Estimates, from a fitted model

Room-temperature ML-estimated shear modulus of Ba₀.₉₂Ni₄Sn₂.₉₁Sb₉.₀₉: 46 gigapascals
Room-temperature ML-estimated compression modulus of Sn4Co2Cl: 94 GPa
Room-temperature ML-estimated compression modulus of Al₀.₆In₀.₂Co₆.₃₂W₀.₈₈: 219 GPa
Room-temperature ML-estimated characteristic Debye temperature of EuMoSb: 271 K
Room-temperature ML-estimated volume per atom of Pd₂MgEu₂: 24.6 Å³
Room-temperature ML-estimated dielectric constant of Ru₃O₃N₂: 15.8
Room-temperature ML-estimated heat conductivity of Ir₂CuDy: 18.4 W/(m K)
Room-temperature ML-estimated volume per atom of H₂C₂NaOF₃: 11.19 Å³
Room-temperature ML-estimated formation enthalpy of Al₂Cl₃O: -2.1 eV/atom
Room-temperature ML-estimated highest zone-center phonon frequency of ErPrCs₃Br₆Cl₃: 198 cm⁻¹
Room-temperature ML-estimated bandgap of H2Pt6Se13 [C2/m]: 1.19 eV